Provenance: each value below was estimated by a machine-learned model emulating the named method, and none was calculated or measured. Some random noise has been added.

For the nearest-neighbour pair of Pd on the Al sublattice and a single Co interstitial in θ-Al2O3, the defect binding energy (pair and separate parts all uncharged, positive means bound) expected from ML-predicted HSE06 is 2.7 eV.
The ML-predicted HSE06 functional places the pair binding energy (neutral charge states, negative if unbound) for P on the Ge sublattice adjacent to the O interstitial in rutile GeO2 at 2.11 eV.
The entry for a pair of adjacent defects in HfO2 (P21/c) comprising a single N interstitial and Fe at an interstitial site records the ML-predicted HSE06 binding energy (cost of moving the two defects far apart, all species neutral) as 4.9 eV.
Density functional theory with ML-predicted HSE06 puts the defect-pair binding energy (all species neutral, positive for attraction) for a complex of a vacant Te site and Pt at an interstitial site at nearest-neighbour separation in zinc-blende ZnTe at about 2.8 eV.
Result for a defect pair in cuprite Cu2O with Au occupying one Cu site next to Re substituting for Cu, ML-predicted HSE06 level, defect-pair binding energy (all species neutral, positive for attraction): 1.3 eV.
Next is SiC (P63mc) with Sb at a site normally held by Si sitting right next to O occupying one C site, where ML-predicted HSE06 puts the binding energy (cost of moving the two defects far apart, all species neutral) at 1.5 eV.
In ML-predicted HSE06, the binding energy (energy released when two neutral defects form a neutral pair) associated with Ga occupying one Sn site directly beside an interstitial Nb atom in SnO is 1.2 eV.
Here the neutral-state binding energy for a complex of the Hf-on-Cu substitution and Bi substituting for O at nearest-neighbour separation in Cu2O (Pn-3m) is given by ML-predicted HSE06 as about 2.0 eV.
Q: What is the ML-predicted HSE06 neutral-pair binding energy (positive when the pair is more stable than its separate neutral parts) for a single Hf interstitial and the Ni_i defect side by side in quartz-type GeO2? A: 0.1 eV.
We consider the Pt-on-W substitution as a nearest neighbour of Be on the W sublattice in WSe2 (P63/mmc), for which the ML-predicted HSE06 association energy (energy released on pairing, with all species neutral) is 1.42 eV.
We consider Cl at an interstitial site and interstitial Cl side by side in GaN (remark: all defects neutral), for which the ML-predicted HSE06 pair binding energy is 0.95 eV.
With ML-predicted HSE06, the pair stabilization energy (energy saved by combining two neutral defects into a neutral complex) for Sr at a site normally held by Ti adjacent to the Pt interstitial in rutile TiO2 is about 4.5 eV.
According to ML-predicted HSE06, the binding energy (neutral pair relative to its separate neutral parts, positive if bound) for SrTiO3 in which the Ti vacancy has captured an extra Ag atom between lattice sites equals 6.7 eV.
Question: For a single As vacancy with the Au-on-B substitution as its nearest neighbour in zinc-blende BAs (remark: all defects neutral), what is the binding energy in ML-predicted HSE06? Answer: about 3.54 eV.
